Values estimated by a neural network for real and hypothetical materials (not simulated directly).

Formula	Space group	Case	Theory	Remark	Result
Ba3 Cu3 Lu1 Nb4 O13	No. 69	-	ML-r²SCAN	-	formation energy per atom -2.62 eV atom⁻¹
GdB3O6	P-1	(10-1) surface, from the bulk band edges	ML-r2SCAN+rVV10	-	ionization potential (IP) 7.23 eV
Be3Sb2	P-3m1	interstitial H	ML-r2SCAN+rVV10 with HSE06 band edges	further charges may be stable	(0/+) donor level above the valence band 0.10 eV
Rh5 Sr1 Ta4	No. 123	-	ML-r²SCAN	-	Drude plasma frequency 4.33 eV
Y2PdGe	P21/m	(100) surface	ML-r²SCAN	-	surface energy per unit area 1.03 J/m2
Au(111) on SrO-ended SrTiO3(001) (cubic perovskite structure)	-	-	ML-r2SCAN+rVV10 with HSE06 band edges	-	electron injection barrier 2.28 eV
Pr(0001) [P63/mmc]/Ti3Ge(110) [I-4] junction, fit 4	-	-	ML-r2SCAN+rVV10	this method failed a lab check	ideal work of separation (W_sep) 2.46 J/m2
PdSi/BAs(001)	-	-	ML-r²SCAN	-	interfacial energy per unit area (γ_int) 0.77 J/m2